Estimated by a model fitted to DFT

- CuAu (101) in contact with HfO<sub>2</sub> (110) (polar orthorhombic hafnia structure): estimated r2SCAN+rVV10 (remark: this method failed a lab check: a work of adhesion's change between two substrates) ideal work of separation 1.24 J/m2
- I41/amd YSi2(001) on I41/amd TiO2(112): estimated r2SCAN+rVV10 (remark: this method failed a lab check: work of separation) ideal work of separation 0.8 J/m2
- film of R-3c LaCuO<sub>3</sub> (10-14) on Pnma Ca<sub>3</sub>AsN (100): estimated r2SCAN+rVV10 (remark: this method failed a lab check: work of separation) ideal work of separation 1.62 J/m2
- I4/mmm VNi3(001) on C2/m TaAs2(10-1): estimated r2SCAN+rVV10 ideal work of separation 3.16 J/m2